Values estimated by a neural network for real and hypothetical materials:

- hexagonal N4 Sr1 Zr3 (P6₃/mmc, hexagonal): ML-r2SCAN formation energy per atom -1.8 eV per atom
- orthorhombic Bi1 In2 Sn1 Zn4 (Fmmm, orthorhombic): ML-r2SCAN formation energy per atom 0.1 eV per atom
- rhombohedral Bi1 Li3 Na1 P3 Se8 (R3̄m, rhombohedral): ML-r2SCAN formation energy per atom -0.7 eV per atom
- monoclinic Au24 Hf3 Pt2 Rh5 Zn6 (C2/m, monoclinic): ML-r2SCAN formation energy per atom -0.3 eV per atom